## Fe2CuSnGe (space group Pmma)
ML-DFT (PBEsol) results
energy of the lowest non-ferromagnetic order relative to the ferromagnetic state: -11 meV per magnetic atom